These calculated values have been blurred a little, so none is exact.

The approximate hybrid DFT (HSE06) value of the highest transition state energy for dopant hopping for F migration by the vacancy mechanism in Si2N2O (Cmc21, orthorhombic, on N's site, paired with a vacancy of N, charge +3) (remark: r2SCAN's barrier changed by -0.31 eV from the smaller supercell to the larger, so it may not be converged in the cell's size; The guest and the vacancy have formal charges of one sign, so they may repel, and be kept together only by the definition; At the highest saddle the closed shell isn't the lowest electronic state) is 4.0 eV.
We consider Rh-vacancy-assisted migration of Rh-site Cr in fcc elemental rhodium, for which the approximate DFT (r2SCAN) vacancy–solute binding energy (positive values indicate attraction) is about -0.09 eV.
Approximate hybrid DFT (HSE06) | the Sn_Si–Oᵢ pair in α-quartz silicon(IV) oxide | binding energy for neutral pair from neutral constituents (positive means attraction) | about 0.35 eV
The approximate DFT (r2SCAN) functional places the double acceptor level (-/2-) above E_v for Al on Si's site next to Al on Si's site in diamond cubic Si (Fd-3m) at 0.29 eV.
The energy change on moving the impurity from the main interface site to the Si site in the first atomic layer of Si₀.₇₅Ge₀.₂₅ that approximate DFT (r2SCAN) assigns to N substituting for Ge or Si at the Si₀.₇₅Ge₀.₂₅/Si(001) heterointerface (1.69×10¹⁴ cm⁻²) (remark: another sort of site lies lower; the alloy is an ordered stand-in; a nearly equal site gives another shift) is -0.02 eV.
Checked the approximate r2SCAN+rVV10 work of separation for a Ta(110) coating on TaN-terminated ε-Fe2N-structured Ta₂N(112̄1) and got about 4.54 J m-2.
Approximate DFT (r2SCAN) puts the Gibbs energy of GB segregation for the Ru(Se) alloy at 550 K at about -1.3 eV.
The approximate hybrid DFT (HSE06) result for the binding energy for Sr_Hf (q = -1) + Ta_Hf (q = +1) ⇌ (Sr_Hf-Ta_Hf) (q = 0) (positive means attraction) of Sr on Hf's site next to Ta on Hf's site in monoclinic HfO2 (P21/c) is 0.30 eV.
With the approximate hybrid DFT (HSE06) functional, the binding energy for Al_Si (q = -1) + Se_Si (q = +2) ⇌ (Al_Si-Se_Si) (q = +1) (positive means attraction) for the Al_Si–Se_Si pair in diamond cubic elemental silicon works out to about 1.69 eV.
With approximate DFT (r2SCAN), the E_seg per defect for a Σ = 3 (111) boundary in cobalt with nitrogen occupying interstice 1 (2-fold cell) is about -0.35 eV.
At the approximate r2SCAN+rVV10 with HSE06 band edges level, the E_c(ZnO) - E_c(Ba₃As₂O₈) for a P6₃mc ZnO(112̄0)/R3̄m Ba₃As₂O₈(0001) stack is about -2.83 eV.
For the Σ27(115) boundary of Cu co-doped with C (interstitial site 1) and S (large-volume substitutional site), the E_seg per defect at the approximate r2SCAN (Ansatz, relaxing) level of theory is -0.78 eV.
The dopant segregation energy (interface minus Si bulk) that approximate DFT (r2SCAN) assigns to the Si-on-Si₀.₇₅Ge₀.₂₅(001) heterojunction with Al incorporated on an interfacial Ge or Si lattice site (0.83×10¹⁴ cm⁻²) (remark: the alloy is an ordered stand-in) is about -0.11 eV.
Our approximate hybrid DFT (HSE06) estimate of the double donor level (2+/+) above E_v for Ba on Hf's site next to Ta on Hf's site in monoclinic HfO2 (P21/c) (remark: the host may rearrange around Ba_Hf–Ta_Hf(+2); a lower state of Ba_Hf–Ta_Hf(+2) may be missing; the host may rearrange around Ba_Hf–Ta_Hf(+1)) is 0.46 eV.
The table lists the approximate HSE06+SOC segregation energy ΔE_seg vs. bulk for Sn-doped a-Ti₀.₅₀Si₀.₅₀/Si contact sample 15 (dopant on Si site 4, layer 2, coordination: 1 Ti + 4 Si) as -0.24 eV.
System: the W(Hf) alloy at 900 K; functional: approximate DFT (r2SCAN); segregation energy at the most favorable site: -0.90 eV.
